| formula | space group | case | method | remark | result |
|---|---|---|---|---|---|
| Ir$_2$PdRuPt$_2$O$_{12}$ | P6$_3$/mmc | - | ML-r²SCAN+U | - | estimated E$_g$^dir 0.42 eV |
| Au$_3$SbS$_3$ | R3c | at T = 300 K | ML-r²SCAN+rVV10 | - | frequency at which the normalised accumulated lattice thermal conductivity reaches 90% 85 cm⁻¹ |
| UWTeO$_6$ | P312 | at T = 300 K | ML-r²SCAN+U | - | phonon thermal conductivity parallel to c 2.74 W/(m·K) |
| ScMgGaAl | Pmmm | - | ML-r2SCAN | - | L* value 82.8 |
| InIrSO6 | P312 | - | ML-r2SCAN | - | separation of the two highest valence bands in the VBM spin channel 0.031 eV |
| Cu6GaAl5 | Cmmm | - | ML-r2SCAN | - | ρ·λ 11.9 ×10⁻¹⁶ Ω m² |
| VNi$_{14}$Al | P4/mmm | - | ML-r2SCAN | - | smallest principal Drude plasma energy ħω_p 3.07 eV |
| AuZn3Al | Cm | - | ML-r2SCAN | - | C13 77 GPa |
| Au2Zn2Al | Cmc21 | - | ML-r2SCAN | - | wavelength of the reflectance dip 532 nm |
| Co$_4$ZnGe$_2$ | R$\bar{3}$m | - | ML-r2SCAN | - | longitudinal sound velocity v$_L$ 5.47 km/s |
| Ti$_2$MgPt$_4$Al$_3$ | P$\bar{4}$m2 | - | ML-r2SCAN | - | absorptive part of the interband relative permittivity at 0.75 eV 40.4 |
| Sr$_2$Mn(GeO$_3$)$_2$ | C2/m | - | ML-r²SCAN+U and HSE06 | - | vibrational part of the static dielectric constant 10.3 |
| trigonal rubidium hexafluorogermanate | - | - | ML-r2SCAN | - | ⟨ω$_{ph}$⟩ 257 cm⁻¹ |
| TaNi$_4$Sb$_2$ | P4$_2$/mnm | - | ML-r2SCAN | - | absorptive part of the interband relative permittivity at 1.5 eV 23.2 |
| Hf$_5$C$_4$Se | C2/m | - | ML-r2SCAN | - | solar energy absorption of an opaque layer 54.7 % |
| La2Pd4NbCu3 | P-4m2 | - | ML-r2SCAN | - | L* value 77.0 |
| Sm$_2$InSe | Cmcm | - | ML-r²SCAN+rVV10 | - | mass per unit volume 7.63 g/cc |
| W5As | Cmmm | - | ML-r2SCAN | - | solar energy absorption of an opaque layer 39.3 % |
| HfSbO$_4$(010) surface | Cmcm | from the bulk band edges | ML-r²SCAN+U | - | conduction band minimum below the vacuum level 3.94 eV |
| HgGa$_4$P$_4$Se | R3m | - | ML-HSE06+D3 | - | mass per unit volume 5.46 g/cc |
| Ba$_7$Nd$_{14}$Co$_7$GeSe$_{37}$(112) surface | I4/mcm | - | ML-r2SCAN | 4f levels left out | estimated surface electronic gap 0.42 eV |
| CaAl$_2$As$_2$ | R$\bar{3}$m | at T = 300 K | ML-r2SCAN | - | percentage contribution of tunneling to thermal conductivity 0.8 |
| NbRh$_2$ | Pnma | - | ML-r2SCAN | - | absorptive part of the interband relative permittivity at 1 eV 46.6 |
| Th7Pd3 | P63mc | - | ML-r2SCAN | - | C13 58 GPa |